Surrogate-model predictions for real and hypothetical materials (not calculations)

When tetragonal Mg<sub>14</sub>ZnO<sub>15</sub> in I4/m is calculated with ML-r2SCAN, the effective hole mass along the crystallographic c axis is 1.70 m0.

When Zr3RuC in P4/mmm is calculated with ML-r2SCAN, the interband ε<sub>2</sub> averaged over 800–2500 nm is 33.0.

We ran ML-r2SCAN on orthorhombic Nd<sub>4</sub>O<sub>4</sub>Se<sub>3</sub> in Amm2 and found that its magnitude of the piezoelectric charge constant under hydrostatic pressure is 0.44 pC/N.

We ran ML-r²SCAN and r²SCAN+rVV10 on rhombohedral Cs<sub>3</sub>Lu<sub>2</sub>Br<sub>9</sub> in R-3c and found that its frequency of the highest polar LO mode is 208 cm⁻¹.